# Neural-network predictions for possibly hypothetical materials

When copper (110) on a calcium titanate (010) substrate is calculated with ML-r2SCAN+rVV10 (remark: this method failed a lab check), the work of separation is 1.36 J/m².
We ran ML-r2SCAN+rVV10 on IrSbTe4 (space group P-3m1) and found that its predicted band gap is 0.00 eV.
We ran ML-r2SCAN on Cs4Sc4RhS3O9 (space group P-1) and found that its hole mass is 8.5 m_e.
We ran ML-r2SCAN on Ca2Pt6Ge (space group C2/m) and found that its predicted band gap is 0.00 eV.